Estimates from a network trained on simulations for possibly hypothetical materials (not calculations).

When NiFeZrN3 (Pc) is calculated with ML-r2SCAN meta-GGA, the formation enthalpy is -0.63 eV per atom. We ran ML-r2SCAN+rVV10 with HSE06 band edges on P4/mbm RbAlF4(001) on R-3m RbLaO2(0001) and found that its VBM of RbAlF4 relative to RbLaO2 is -4.54 eV. We ran ML-r2SCAN with HSE06 band edges on Gd3Si5 deposited on Ga2AsP(110) (remark: this method failed a lab check; 4f levels left out) and found that its n-type SBH is 0.97 eV. We ran ML-r2SCAN meta-GGA on a (110)-oriented CuHg2AlSe4 surface (I-42m, no. 121) and found that its surface energy is 0.30 J/m2. We ran ML-r2SCAN+rVV10 on cubic SrO(100) on top of monoclinic ScTaO4(010) (remark: this method failed a lab check) and found that its separation work is 1.17 J/m2. We ran ML-r2SCAN meta-GGA on a (310)-oriented Hf3Al surface (Pm-3n, no. 223) and found that its surface energy is 1.99 J/m2. We ran ML-r2SCAN with HSE06's shift on amorphous Si60Ti20Y20 oxynitride with 47% N (remark: a learned potential made the glass; this method failed a lab check) and found that its predicted band gap energy by the Tauc method is 3.50 eV. When Ba2NF (R-3m) is calculated with ML-r2SCAN meta-GGA, the bulk elastic modulus is 52 GPa. When CaCeBSF6 (I4/mmm, no. 139) is calculated with ML-r2SCAN meta-GGA (remark: without LO-TO splitting), the maximum zone-center phonon frequency (no LO-TO splitting) is 1186 cm⁻¹. When the Zn(0001)/MgWO4(−111) (wolframite type) interface is calculated with ML-r2SCAN+rVV10 with HSE06 band edges, the n-type SBH is 0.47 eV. We ran ML-r2SCAN+rVV10 with HSE06 band edges on Im-3m Ta(110) on P-421m BaS3(001) (remark: this method failed a lab check) and found that its n-type SBH is 0.80 eV. When amorphous Si37N28Hf19C16 at 2.865 g/cm³ is calculated with ML-r2SCAN+rVV10 (remark: a learned potential made the glass), the formation energy per atom is -0.76 eV per atom. We ran ML-HSE06 hybrid DFT on a (10-11)-oriented barium titanate surface (P63/mmc, no. 194) (from the bulk band edges) and found that its E_vac − E_VBM is 5.32 eV. When paired Ga-on-Mo and Mo-on-Ga antisites in GaTeMo4W4O16 (Cmce, no. 64) (charge: 0) is calculated with ML-r2SCAN meta-GGA, the defect formation energy E_form of a closely spaced antisite pair is 2.13 eV. We ran ML-r2SCAN+U on paired Cr-on-Sb and Sb-on-Cr antisites in double perovskite Ca2CrSbO6 (charge: 0) and found that its defect formation energy E_form of a closely spaced antisite pair is 1.03 eV. We ran an ML model of a learned potential on a-Ge-S-Se (34 at.% S and 22 at.% Se, balance Ge) and found that its density ρ is 3.82 g/cm3.